I0.82Cu0.18 has an ML-estimated Young's modulus E of approximately 20 GPa.

Working with Ta0.46V0.54C (Fm-3m)? Remember its ML-estimated elastic modulus is 547 gigapascals.